Estimated by a model fitted to DFT

rhombohedral RbLuSe2(0001)/trigonal SrMg2N2(0001); surrogate r2SCAN+rVV10; ideal work of separation 0.19 J/m^2
R-3c Zr3O(10-11) on P-6m2 MoC(11-20); surrogate r2SCAN+rVV10; ideal work of separation 4.8 J/m^2
B1 NdSb(100)/rutile-type IrO2(101); surrogate r2SCAN+rVV10; ideal work of separation 2.5 J/m^2
cubic Ba3SnO(111)/monoclinic LuTaO4(010); surrogate r2SCAN+rVV10 (remark: this method failed a lab check: work of separation); ideal work of separation 1.05 J/m^2
I213 Hg3S2Cl2(100) on Fm-3m NaBr(100); surrogate r2SCAN+rVV10; ideal work of separation 0.27 J/m^2
orthorhombic LaRh(010)/orthorhombic LaBO3(100); surrogate r2SCAN+rVV10 (remark: this method failed a lab check: work of separation); ideal work of separation 1.15 J/m^2
tetragonal YSi2(001)/hexagonal Ru(0001); surrogate r2SCAN+rVV10; ideal work of separation 4.06 J/m^2
cubic ScPt3(111)/cubic LaS(100); surrogate r2SCAN+rVV10; ideal work of separation 2.31 J/m^2
P4/mmm NbIr(100) on P63/mcm Ti5Si3(10-11); surrogate r2SCAN+rVV10; ideal work of separation 5.27 J/m^2
rutile-type IrO2(110)/orthorhombic CuSbS2(001); surrogate r2SCAN+rVV10 (remark: this method failed a lab check: work of separation); ideal work of separation 1.38 J/m^2
Ti2N(111) with an Ir(001) overlayer; surrogate r2SCAN+rVV10 (remark: this method has passed no lab check, and failed one on pairs that react); ideal work of separation 4.72 J/m^2
R-3c InF3(10-11) on Fm-3m PbSe(100); surrogate r2SCAN+rVV10; ideal work of separation 0.84 J/m^2
body-centered cubic Ta(110)/rhombohedral Ni3C(11-23); surrogate r2SCAN+rVV10; ideal work of separation 5.43 J/m^2
CaF2-type NiSi2(111)/tetragonal Mn2Au(001); surrogate r2SCAN+rVV10; ideal work of separation 3.09 J/m^2
cubic FeRh(110)/cubic LaSe(100); surrogate r2SCAN+rVV10; ideal work of separation 2.1 J/m^2
fluorite-type PtIn2(111)/hexagonal AuSn(10-11); surrogate r2SCAN+rVV10; ideal work of separation 1.52 J/m^2